amorphous phosphorus tantalum lutetium oxide (Ta/(P+Ta+Lu) = 0.16, Lu/(P+Ta+Lu) = 0.1) was studied in ML-r2SCAN+rVV10 (remark: a learned potential made the glass), where its E-modulus equals 60 GPa. Within ML-r2SCAN+rVV10, amorphous B0.271C0.443N0.286:H (30 at.% H, mass density 3.254 g cm⁻³) (remark: a learned potential made the glass) is found to have an E-modulus of 587 GPa. Within ML-r2SCAN+rVV10, amorphous boron silicon aluminum oxide (Si/(B+Si+Al) = 0.18, Al/(B+Si+Al) = 0.14) (remark: a learned potential made the glass) is found to have an E-modulus of 37.7 GPa. Within ML-r2SCAN+rVV10, amorphous B-Fe-C (27 at.% Fe and 24 at.% C, balance B, mass density 1.436 g cm⁻³) (remark: a learned potential made the glass) is found to have an E-modulus of 125 GPa. amorphous zirconium titanium barium oxide (Ti/(Zr+Ti+Ba) = 0.33, Ba/(Zr+Ti+Ba) = 0.15) was studied in ML-r2SCAN+rVV10 (remark: a learned potential made the glass), where its E-modulus equals 106 GPa. amorphous Ta55Hf40Nb5 oxide was studied in ML-r2SCAN+rVV10 (remark: a learned potential made the glass), where its E-modulus equals 108 GPa. Within ML-r2SCAN+rVV10, amorphous SiAlON (25.9 at.% Si, 14.6 at.% Al, 31.6 at.% O and 28 at.% N) (remark: a learned potential made the glass) is found to have an E-modulus of 172 GPa. amorphous SiMgTaScON (35.62 at.% Si, 1.14 at.% Mg, 0.76 at.% Ta, 0.38 at.% Sc, 36.64 at.% O and 25.46 at.% N) was studied in ML-r2SCAN+rVV10 (remark: a learned potential made the glass), where its E-modulus equals 141 GPa. Within ML-r2SCAN+rVV10, amorphous Mo51Fe49 at 1.595 g/cm³ (remark: a learned potential made the glass) is found to have an E-modulus of 134 GPa. Within ML-r2SCAN+rVV10, amorphous ZrYON (25.7 at.% Zr, 13.8 at.% Y, 37.5 at.% O and 23 at.% N) (remark: a learned potential made the glass) is found to have an E-modulus of 131 GPa. amorphous B-C-F (34 at.% C and 28 at.% F, balance B, mass density 2.288 g cm⁻³) was studied in ML-r2SCAN+rVV10 (remark: a learned potential made the glass), where its E-modulus equals 198 GPa. amorphous potassium tin silicon oxide (Sn/(K+Sn+Si) = 0.44, Si/(K+Sn+Si) = 0.12) was studied in ML-r2SCAN+rVV10 (remark: a learned potential made the glass), where its E-modulus equals 49.7 GPa.